A fitted model's guesses for known or invented materials (not simulated directly):

Task: estimate the ML-r2SCAN+rVV10 result for orthorhombic Nd$_{3}$S$_{2}$Br$_{5}$ [Pnma] (remark: 4f levels left out).
Answer: estimated dE_g^dir/d ln V 0.4 eV

Q: What does ML-r2SCAN give for LiHfO(AsO4) [Pnma]?
A: The estimated dE_g^dir/d ln V is -2.3 eV.

Q: What does ML-r2SCAN+rVV10 give for HfMnTe3 [Pnma]?
A: The estimated dE_g^dir/d ln V is 1.8 eV.

Task: estimate the ML-r2SCAN+rVV10 result for monoclinic PbSeCl [C2/m].
Answer: estimated dE_g^dir/d ln V 1.7 eV

Q: What does ML-r2SCAN+rVV10 give for monoclinic NaInI$_{4}$ [P2$_{1}$/c]?
A: The estimated dE_g^dir/d ln V is 1.6 eV.

Task: estimate the ML-r2SCAN result for monoclinic AgZn$_{2}$MoO$_{6}$ [C2/m].
Answer: estimated dE_g^dir/d ln V 0.2 eV

Task: estimate the ML-r2SCAN+U result for monoclinic Co$_{2}$As$_{2}$O$_{7}$ [Cm].
Answer: estimated dE_g^dir/d ln V -0.9 eV

Q: What does ML-r2SCAN+rVV10 give for triclinic Ca$_{2}$ZnSbAs [P$\bar{1}$]?
A: The estimated dE_g^dir/d ln V is 1.4 eV.

Q: What does ML-r2SCAN+rVV10 give for trigonal ordered K$_{0.5}$Li$_{1.5}$S [P$\bar{3}$m1]?
A: The estimated dE_g^dir/d ln V is -1.9 eV.

Task: estimate the ML-r2SCAN result for BaTiZrO6 [P-31c].
Answer: estimated dE_g^dir/d ln V -0.5 eV

Task: estimate the ML-r2SCAN result for ZnSiO2(OH)2 [P2/c].
Answer: estimated dE_g^dir/d ln V -1.9 eV

Q: What does ML-r2SCAN give for cubic Sr$_{4}$Cu$_{3}$TiO$_{9}$ [Pm$\bar{3}$n]?
A: The estimated dE_g^dir/d ln V is -0.7 eV.